Learned estimates of DFT results for materials that may not exist (not calculations):

ML-r²SCAN predicts that monoclinic ThRh$_2$As(100) surface in P2$_1$/c has a WF of 3.54 eV.
ML-r2SCAN+rVV10 predicts that orthorhombic RbNd$_2$Si$_6$Te$_{10}$Se$_2$(100) surface in Immm has a WF of 4.57 eV.
ML-r²SCAN gives the (100) surface of La3Al3InCu in Pmc21 a WF of 3.18 eV.
ML-r²SCAN gives tetragonal Ac$_8$Ru$_3$C$_2$N$_4$O$_6$(100) surface in I4/mmm a WF of 2.14 eV.
ML-r²SCAN predicts that orthorhombic Ti$_3$Hg$_2$N$_4$(001) surface in Immm has a WF of 4.55 eV.
ML-r2SCAN+rVV10 predicts that cubic NbCoAs(100) surface in F$\bar{4}$3m has a WF of 4.10 eV.
ML-r²SCAN predicts that the (0001) surface of Lu5Si3N in P63/mcm has a WF of 2.73 eV.
ML-r²SCAN predicts that trigonal Ti$_5$Mn$_2$V$_5$Ru$_4$Au$_4$(11$\bar{2}$0) surface in P3m1 has a WF of 4.49 eV.